ML-r²SCAN gives Ga<sub>2</sub>Cr<sub>5</sub>Ti (space group #115) a bulk modulus B of 94 GPa.